tetragonal Nb3V2Ru (I-42m, #121)
functional: ML-r2SCAN
Drude plasma frequency: 4.97 eV

tetragonal LaBeC (1 0 3) (P4_2/mmc, #131)
functional: ML-PBEsol
surface energy: 1.17 J m⁻²

orthorhombic Li2Ge2O5 (1 0 1) (Imm2, #44), from the bulk band edges
functional: ML-r2SCAN
IP: 6.83 eV

monoclinic RbNaMg3O4 (Cm, #8)
functional: ML-r2SCAN
incompressibility: 79 GPa

rhombohedral BiIn2CrO6 (R3, #146)
functional: ML-r2SCAN+U+rVV10
shear modulus μ: 60 GPa

monoclinic ordered In1.75Ga0.25O3 (C2/c, #15), substitutional magnesium on the indium site
functional: ML-r2SCAN with HSE06 band edges
remark: further charges may be stable
trap level Et − Ev (0/−): 0.91 eV

P-4m2 CdZnTe2(100) [zincblende (110)] on R-3m KPrS2(0001)
functional: ML-r2SCAN+rVV10 with HSE06 band edges
remark: 4f levels left out
VBM of CdZnTe2 relative to KPrS2: -1.26 eV

Ca2BeCd3P4 (P21/m), (001) surface
functional: ML-RPBE
energy of oxygen adsorption with the revised Perdew–Burke–Ernzerhof (RPBE) functional: 0.68 eV

amorphous Ni62Nb23Si15
functional: ML-r2SCAN
remark: a learned potential made the glass
ΔEf: -0.27 eV atom⁻¹

hexagonal W2N3P (11-20) (P6_3/mmc, #194)
functional: an ML model of the study of adsorption in HSE06 (starting from r2SCAN's structures)
adsorption energy E_ads of CO calculated with the HSE06 hybrid functional: -1.71 eV

P6/mmm YB2(10-11) on I41md TaP(001)
functional: ML-r2SCAN+rVV10
remark: this method failed a lab check
work of separation W_sep: 3.76 J m⁻²

junction between β-Al0.25In0.25Ga1.5O3 and β-Al1.5In0.5O3, coherently strained to (010)-oriented β-Ga2O3
functional: an ML model of a dielectric-dependent hybrid + SOC
remark: this method failed a lab check
CBM of β-Al1.5In0.5O3 relative to β-Al0.25In0.25Ga1.5O3: 0.82 eV

bilayer of CoTeCl
functional: ML-r2SCAN+rVV10
remark: this method failed a lab check
ideal work of separation: 0.306 J m⁻²

monoclinic FePtSi2 (P2_1/c, #14)
functional: ML-r2SCAN
enthalpy of formation: -0.45 eV atom⁻¹

monoclinic KLaPdO3 (0 0 1) (C2/m, #12)
functional: ML-r2SCAN
IP: 2.52 eV

trigonal Nb6Al10Co8Sn3 (P-3m1, #164)
functional: ML-r2SCAN
Drude plasma frequency: 1.71 eV

AgScS2 (I-42d), S on Sc's site
functional: ML-r2SCAN with HSE06 band edges
remark: further charges may be stable
trap level Et − Ev (0/−): 1.16 eV

a-Al–Sr–Ge–O (19.7 at.% Al, 18.4 at.% Sr, 4.7 at.% Ge and 57.3 at.% O)
functional: ML-r2SCAN with HSE06's shift
remark: a learned potential made the glass; this method failed a lab check
estimated Tauc band gap: 4.89 eV

tetragonal Cu2MnSnSe4 (I-42m, #121), substitutional fluorine on the manganese site
functional: ML-HSE06
remark: further charges may be stable
trap level Et − Ev (0/−): 0.25 eV

CaZn3CrNi7Ag (I4122)
functional: ML-r2SCAN
shear modulus μ: 58 GPa

junction between KSbO3 and YAlO3, coherently strained to (001)-oriented KNbO3
functional: an ML model of a dielectric-dependent hybrid + SOC
remark: this method failed a lab check
CBM of YAlO3 relative to KSbO3: 3.95 eV

Hf solute in Cu at 800 K
functional: ML-r2SCAN
grain boundary segregation free energy: -0.83 eV

junction between ZnSe0.4375Te0.5625 and InAs, coherently strained to (001)-oriented CdSe
functional: ML-HSE06 + SOC
remark: this method failed a lab check
CBM of InAs relative to ZnSe0.4375Te0.5625: -1.12 eV

Li solute in Ru at 600 K
functional: ML-r2SCAN
grain boundary segregation free energy: -0.51 eV